These calculated values have been blurred a little, so none is exact

{"compound": "Si", "system": "substitutional N on the Si sublattice diffusing with a Si vacancy in charge state 0, diamond-cubic, unpaired electrons: 1", "method": "approximate HSE06", "remark": "The program warned of excitonic_instability at the lowest form or on the highest hop, so an electronic state may not be the lowest", "kinetic barrier to long-range diffusion (in all three dimensions) [eV]": 3.2}